# Neural-network predictions for known or invented materials (not first-principles results)

With ML-r2SCAN+rVV10, we obtain for TaIrC2 (P41) a predicted bandgap of 0.00 eV.